Formula; Space group; System; Functional; Diffusion barrier [eV]
MoZnC2; P6_3mc; Zn diffusing interstitially, path: the easiest; ML-r²SCAN on a learned potential's paths; 0.48
Pt2As; Pnma; Pt diffusing interstitially, path: the easiest; ML-r²SCAN on a learned potential's paths; 0.66
CaO; Fm-3m; O migration by the interstitial mechanism, path: the easiest; ML-r²SCAN on a learned potential's paths; 0.69
PuSr6O8; Fm-3m; V_Pu migration, ion charge: 2, path: the easiest; ML-HSE06 on a learned potential's paths; 3.19
Y4CoNi9Ge3B; Cm; B migration by the interstitial mechanism, path: the easiest; ML-r²SCAN on a learned potential's paths; 1.16
double perovskite calcium magnesium tungstate; -; V_Mg migration, ion charge: 2, path: the easiest; ML-HSE06 on a learned potential's paths; 3.52
Ba2Ni6O13; C2/m; Ba migration by the vacancy mechanism, charge: 2, path: the easiest; ML-r²SCAN+U on a learned potential's paths; 1.64
Ca5V6; P3_112; v_V migration, path: the easiest; ML-r²SCAN on a learned potential's paths; 0.88